Q: What does ML-r2SCAN with HSE06 band edges give for TaTe2 on Ge(001) (remark: this method failed a lab check)?
A: The n-type SBH is 0.60 eV.

Task: estimate the ML model of the study of a defect (r2SCAN, against HSE06's band edges) result for a B substitutional (B(Si)) in Si (No. 227) (remark: further charges may be stable).
Answer: defect formation energy E_f (EF at midgap, most favorable chemical potentials) 0.83 eV

Q: What does ML-r2SCAN give for paired V-on-Ta and Ta-on-V antisites in Ta1 V15 (No. 65) (charge: 0)?
A: The defect formation energy E_form of a closely spaced antisite pair is -0.15 eV.

Q: What does ML-r2SCAN+rVV10 with HSE06 band edges give for NbO(110) on KCuO2(010) (remark: this method failed a lab check)?
A: The n-type SBH is 0.44 eV.

Task: estimate the ML-r2SCAN+rVV10 result for Ag1 Cu2 Se2 Ta1 Te2 (No. 11) (at 300 kelvin).
Answer: isotopically pure lattice thermal conductivity 2.34 W m-1 K-1

Q: What does ML-r2SCAN+rVV10 give for Mn2 P2 Sr1 (No. 164)?
A: The predicted electronic band gap is 0.76 eV.

Task: estimate the ML-r2SCAN result for YAs on InP(110).
Answer: interface energy E_int 0.26 J m-2

Q: What does ML-r2SCAN give for Ti6CoS2 (P-62m)?
A: The E_form is -0.86 eV atom⁻¹.